compound  symmetry  system  theory  remark  result
VFe₄H₇O₁₀  P3̄m1  -  ML-r²SCAN+U+rVV10  -  Weiss temperature θ_W -152 K
La₄AsS₃  I4/mmm  -  ML-r2SCAN  -  elastic constant C13 35 GPa
Sc2Co3Al  R-3m  -  ML-r2SCAN  -  best-axis ρλ 12.9 ×10⁻¹⁶ Ω m²
K₂NaErF₆  Fm3̄m  magnesium atom occupying an erbium lattice site  ML-r²SCAN+rVV10 with HSE06 band edges  further charges may be stable; 4f levels left out  (0/−1) level's depth below the conduction band minimum 6.44 eV
Sc₃BiO  C2/m  -  ML-r2SCAN  -  ε″ (interband, 0.5 eV) 36.3
SrLu₄Zr₈Pt₃O₂₈  Cm  temp. 300 K  ML-r²SCAN+U  -  anharmonic phonon line width in % of frequency (heat-capacity-weighted average) 2.80
Ba₂LaPt  P4mm  -  ML-r2SCAN  -  ε″ (interband, 1 eV) 28.7
Hf3V  P4/mmm  -  ML-r2SCAN  -  abs. cross section per particle volume (small sphere in water, 700–1350 nm) 5.58 μm²/μm³
TaNb2Bi  I4/mmm  -  ML-r2SCAN  -  mean acoustic wave velocity 2.09 km s⁻¹
LaAlF₆  R3̄m  -  ML-r²SCAN shifted to the HSE06 gap  -  α_direct at λ = 589 nm 0.0 per μm
AgAl₃P₂Te₂  P4̄m2  -  ML-r²SCAN+rVV10 and r²SCAN  -  integrated molar absorption coefficient of the strongest IR band 1414 km/mol
Bi₂Ni₃AuMg₄  P4̄m2  -  ML-r2SCAN  -  T_D 230 K
TiSe₂ (0001) on Bi₂Se₃ (0001)  -  -  ML-r²SCAN+rVV10 with HSE06 band edges  this method failed a lab check  Φ_Bp 0.45 eV
Rh4Sn5  Fmmm  -  ML-r2SCAN  -  vibrational free energy at 200 K -3.8 meV per atom
Ca₂SrAl  P4/mmm  -  ML-r2SCAN  -  solar absorptance α_s (opaque) 33.5 %
Al₁₂V₂MoO₂₃  Cmc2₁  -  ML-r²SCAN, of the electrons alone, at long wavelengths  -  optical index n 1.82